Surrogate-model predictions

compound, functional, remark, work of separation [J/m²]
P-421c Pd4S(100) on P63/mmc MoSe2(0001), ML-predicted r²SCAN+rVV10, this method failed a lab check: work of separation, 1.16
cubic Laves phase YRh2 (111)/orthorhombic CaCl2 (110) interface, ML-predicted r²SCAN+rVV10, this method failed a lab check: work of separation, 0.88
Pm-3m LaB6(111) on Fm-3m BaTe(100), ML-predicted r²SCAN+rVV10, this method failed a lab check: work of separation, 0.75
tetragonal BaMoO4 (001)/cubic RuS2 (100) interface, ML-predicted r²SCAN+rVV10, -, 1.16
rhombohedral BaSiF6 (11-20)/trigonal BaMg2Sb2 (10-11) interface, ML-predicted r²SCAN+rVV10, -, 0.35
Fm-3m TaN(100) on Pm-3m TmTl(110), ML-predicted r²SCAN+rVV10, -, 2.11
monoclinic CoGe (001)/orthorhombic OsAs2 (010) interface, ML-predicted r²SCAN+rVV10, this method failed a lab check: work of separation, 2.72
Fm-3m HoAs(100) on I4/mcm Hf2Ge(211), ML-predicted r²SCAN+rVV10, -, 1.83
CuZn(110) on PdCoO2(01−12) (delafossite structure), ML-predicted r²SCAN+rVV10, "this method has passed no lab check, and failed one on pairs that react", 2.24
cubic Rb2TeCl6 (110)/cubic GaSb (110) interface, ML-predicted r²SCAN+rVV10, -, 0.6
tetragonal ScVO4 (100)/cubic CaF2 (111) interface, ML-predicted r²SCAN+rVV10, -, 0.81
C2/m Nb6C5(11-1) on Fm-3m LaH2(111), ML-predicted r²SCAN+rVV10, -, 2.25